Crystal	Symmetry	Functional	Highest longitudinal phonon frequency at gamma [cm-1]
Tl3FeMo2Au4O12	P21/m	ML-r²SCAN	930